Neural-network predictions for real and hypothetical materials:

Br4 Mg1 Na1 [C2/c, no. 15] / ML-r2SCAN+U+rVV10 / volume: 29.6 Å³ per atom
Ag1 Ba1 F4 [I4/mcm, no. 140] / ML-r2SCAN + spin-orbit coupling / r2SCAN gap with the coupling: 1.42 eV
B4 Ir3 Sc1 [P6$_{3}$/m, no. 176] / ML-r²SCAN / least unscreened plasma energy over polarisations: 1.49 eV
Ba4 F1 Nb2 [I4/mmm, no. 139] / ML-r2SCAN+rVV10 / interband ε2 (1 eV): 18.9
Ga2 Nb1 V1 Zn4 [P4/mmm, no. 123] / ML-r²SCAN / resistivity times mean free path: 25.6 ×10⁻¹⁶ Ω m²
amorphous Si50Y41Al9 oxide / ML-r2SCAN with HSE06's shift (remark: a learned potential made the glass; this method failed a lab check) / refractive index at 633 nm: 1.722
Sr3Cu3Al4 [R3m] / ML-r²SCAN / states at Fermi level: 0.424 per eV per atom
Ga1 In1 Ir1 Ti1 [I-4m2, no. 119] / ML-r²SCAN / universal anisotropy index: 1.74
Ag1 Au1 Cu1 Zr1 [F-43m, no. 216] / ML-r²SCAN / plasmonic quality −ε1/ε2 at 633 nm: 0.15
Ga2 Ni3 Te2 [R-3m, no. 166] / ML-r²SCAN / wavelength (dip in reflectance): 488 nm
Hf4 Ir2 Mn1 [R-3m, no. 166] / ML-r²SCAN / mean interband ε2 from 800 to 2500 nm: 18.8
Cs1 Ge1 I1 Se2 [C2/m, no. 12] / ML-r2SCAN + spin-orbit coupling / valence spin splitting coefficient α: 0.0000 eV Å